# Predictions of a model fitted to DFT for real and hypothetical materials

formula  space group  theory  mean electron mass [electron masses]
Ca2SnMnO6 (calcium tin manganese oxide)  P2_1/c, monoclinic  ML-r2SCAN+U  1.05
Ba4V3Cu6Si2O25  P31m, trigonal  ML-r2SCAN+U  7.7
AlInIr2Se6 (aluminum indium iridium selenide)  R-3, rhombohedral  ML-r²SCAN  0.53
Sr3SiGeO7  P-4m2, tetragonal  ML-r²SCAN  0.47
LaAgO2  R-3m  ML-r²SCAN  0.79
Ti2CrBr7Cl  R-3, rhombohedral  ML-r2SCAN+rVV10  5.9
Cu3TiTa3O11  R-3c  ML-r²SCAN  1.18
Cs7Ni4F15 (cesium nickel fluoride)  P2_1/c, monoclinic  ML-r2SCAN+U  28
AlPWO6  P4_2nm, tetragonal  ML-r2SCAN+U  4.7
K3SnTe3 (potassium tin telluride)  C2/m, monoclinic  ML-r2SCAN+rVV10  0.59
W(O3)Cl3  P-1, triclinic  ML-r2SCAN+rVV10  3.2
Mn4SiSnSe8  Pnma  ML-r²SCAN  0.60